Estimates, from a fitted model

Each compound, then its ML-estimated highest zone-centre phonon frequency [THz]
CdCa6O(AsO4)4 is 27.0
CaSO3 is 30.9
Cu2TeSe3 is 6.66
LiAlH2CO5 is 99.1
NdSb5O12 is 23.9
K2RhB2 is 29.8
MnZnBi2Te2O10 is 22.4
Na2O5 is 34.8
MnIO3 is 21.7
I3OV is 20.8
Na3CrO8 is 28.6
Y2AsHO4 is 48.9
BaLaC4N7 is 63.8
NaCa6TeCN5 is 43.8
HoBa3 is 2.87
PtP is 13.4